Ga$_4$In$_3$YLa$_4$ (I4$_1$md, #109)
functional: ML-r²SCAN+rVV10
formation energy: -0.7 eV atom⁻¹

Mg$_2$InFe (I-4m2, #119)
functional: ML-r²SCAN
B$_0$: 65 GPa

Cd$_4$ZnBe$_3$Se$_8$ (R3m, #160)
functional: ML-r²SCAN and r²SCAN+rVV10
clamped-ion dielectric permittivity ε(∞): 6.1

(22-1) CdCa$_2$P$_2$ surface (P-1, #2)
functional: ML-r²SCAN
γ$_{surf}$: 0.7 J/m²

YBiS$_3$ (P2$_1$/m, #11), Y$_{\mathrm{Bi}}$, Δμ at the growth limit of lowest defect ΔH$_f$
functional: ML-r²SCAN+rVV10 with HSE06 band edges
remark: further charges may be stable
defect formation energy at mid-gap: 0.1 eV

Ga$_4$Si$_{14}$H$_5$C$_{18}$N$_7$ (P-1, #2)
functional: ML-r²SCAN+rVV10
elastic shear modulus: 71 GPa

Au$_2$Co$_2$CrMn$_9$Zr$_4$ (P3m1, #156)
functional: ML-r²SCAN
estimated electronic band gap: 0.0 eV

(20-1) Sn$_2$Be$_2$As$_3$P surface (C2, #5)
functional: ML-r²SCAN+rVV10
γ$_{surf}$: 1.0 J/m²

Au$_2$Rb$_4$SbP (Amm2, #38)
functional: ML-r²SCAN+rVV10
formation energy: -0.5 eV atom⁻¹

Fe$_3$Sn on AlN (000-1)
functional: ML-r²SCAN with HSE06 band edges
remark: this method failed a lab check
barrier height Φ$_{Bn}$: 3.0 eV

Cd on Ga$_2$AsSb (110)
functional: ML-r²SCAN
energy per unit interface area: 0.5 J/m²

HgBiF$_7$ (Imma, #74)
functional: ML-HSE
estimated electronic band gap: 2.8 eV

Si$_{34}$Te$_{55}$Se$_{11}$ glass (at.%)
functional: ML-r²SCAN+D3
remark: a learned potential made the glass
form. energy: 0.0 eV atom⁻¹

(La$_2$O$_3$)$_{0.655}$(SiO$_2$)$_{0.276}$(Sc$_2$O$_3$)$_{0.043}$(Al$_2$O$_3$)$_{0.026}$ glass
functional: ML-HSE
remark: a learned potential made the glass
estimated E$_g$ including tail states: 5.1 eV

Zr$_2$Ni on InGaAs$_2$ (001)
functional: ML-r²SCAN
energy per unit interface area: -0.6 J/m²

Sc4Ni2IrTi (R-3m), (01-15) surface
functional: ML-r²SCAN
electron work function: 3.4 eV